Surrogate-model predictions

- wurtzite AlN [#186], complex of a substitutional Cl impurity at the N site and a N interstitial: ML-predicted HSE06 hybrid DFT (remark: shallow levels aren't counted) E(-1/-2) - E_VBM 5.52 eV
- 4H-SiC, complex of a substitutional In impurity at the C site and an interstitial H atom: ML-HSE06 hybrid DFT binding energy Eb (isolated defects minus complex) for neutral defects 2.48 eV
- sinoite (Si2N2O), complex of a substitutional Ca impurity at the Si site and a substitutional Te impurity at the O site: surrogate HSE06 hybrid DFT binding energy Eb (isolated defects minus complex) for Ca_Si^0 + Te_O^+1 → (Ca_Si-Te_O)^+1 3.73 eV
- ZrHfO4 [#7], complex of a substitutional Be impurity at the Zr site and a substitutional La impurity at the Hf site, ordered alloy structure: ML-HSE06 hybrid DFT binding energy Eb (isolated defects minus complex) for Be_Zr^-2 + La_Hf^-1 → (Be_Zr-La_Hf)^-3 0.23 eV
- MgO [Fm-3m], Li on Mg's site next to interstitial Cl: estimated HSE06 hybrid DFT binding energy Eb (isolated defects minus complex) for Li_Mg^-1 + Cl_i^-1 → (Li_Mg-Cl_i)^-2 0.09 eV
- α-quartz SiO2, interstitial Br diffusion, 1+ charge state: surrogate HSE06 hybrid DFT migration barrier 0.58 eV
- diamond (C), complex of Au on a lattice site and Ba on a lattice site: ML-HSE06 hybrid DFT binding energy Eb (isolated defects minus complex) for Au_C^-1 + Ba_C^-1 → (Au_C-Ba_C)^-2 4.43 eV
- hexagonal La2O3, interstitial Ta diffusion, 4+ charge state: estimated r2SCAN meta-GGA migration barrier 1.93 eV
- argutite (GeO2), complex of a substitutional Sn impurity at the Ge site and an interstitial Mn atom: estimated HSE06 hybrid DFT binding energy Eb (isolated defects minus complex) for Sn_Ge^0 + Mn_i^0 → (Sn_Ge-Mn_i)^0 0.08 eV
- polar orthorhombic HfO2 [#29], complex of a substitutional Cu impurity at the Hf site and an interstitial H atom: surrogate HSE06 hybrid DFT binding energy Eb (isolated defects minus complex) for neutral defects 5.49 eV
- cubic Y2O3, complex of a substitutional La impurity at the Y site and an interstitial vanadium atom: estimated HSE06 hybrid DFT binding energy Eb (isolated defects minus complex) for Fermi level in the middle of the gap 0.11 eV
- CuAu-type GaInAs2, complex of a substitutional Al impurity at the In site and an interstitial H atom, ordered alloy structure: ML-predicted HSE06 hybrid DFT binding energy Eb (isolated defects minus complex) for neutral defects 0.07 eV
- bixbyite In2O3, complex of a substitutional Fe impurity at the In site and a substitutional Si impurity at the O site: ML-predicted HSE06 hybrid DFT (remark: shallow levels aren't counted) E_CBM - E(+5/+3) 0.93 eV
- wurtzite BeO [P63mc], Zr on Be's site next to interstitial K: ML-predicted HSE06 hybrid DFT binding energy Eb (isolated defects minus complex) for Zr_Be^0 + K_i^-1 → (Zr_Be-K_i)^-1 2.7 eV
- tetragonal ZrO2, interstitial Fe diffusion, neutral charge state: ML-predicted r2SCAN meta-GGA migration barrier 1.39 eV
- WS2 [P63/mmc], Si migration by the interstitial mechanism, bulk 2H, charge +4: estimated r2SCAN meta-GGA migration barrier 1.6 eV
- hexagonal BN, complex of a N antisite on the B site and a B-site vacancy: surrogate HSE06 hybrid DFT binding energy Eb (isolated defects minus complex) for N_B^0 + V_B^-3 → (N_B-V_B)^-3 0.94 eV
- monoclinic Ga2O3, complex of a substitutional Ge impurity at the Ga site and an interstitial Mn atom: ML-estimated HSE06 hybrid DFT binding energy Eb (isolated defects minus complex) for Ge_Ga^+1 + Mn_i^0 → (Ge_Ga-Mn_i)^+1 0 eV
- zinc-blende ZnTe, V_Te-mediated Ga_Te diffusion, 3+ charge state: ML-estimated r2SCAN meta-GGA migration barrier 1.41 eV
- zircon-type ZrSiO4, interstitial In diffusion, 1+ charge state: surrogate HSE06 hybrid DFT migration barrier 0.2 eV
- sphalerite (ZnS), complex of a substitutional I impurity at the S site and a substitutional Mn impurity at the Zn site: ML-HSE06 hybrid DFT binding energy Eb (isolated defects minus complex) for I_S^+1 + Mn_Zn^0 → (I_S-Mn_Zn)^+1 0.28 eV
- zinc-blende SiGe [F-43m], Be on Si's site next to Se on Si's site, an ordered alloy: ML-HSE06 hybrid DFT binding energy Eb (isolated defects minus complex) for neutral defects 2.39 eV
- rock-salt TiC, V_Ti-mediated Se_Ti diffusion: estimated r2SCAN meta-GGA migration barrier 4.96 eV
- zinc-blende GaAs [#216], complex of a substitutional B impurity at the Ga site and an interstitial vanadium atom: ML-predicted HSE06 hybrid DFT binding energy Eb (isolated defects minus complex) for neutral defects 0.26 eV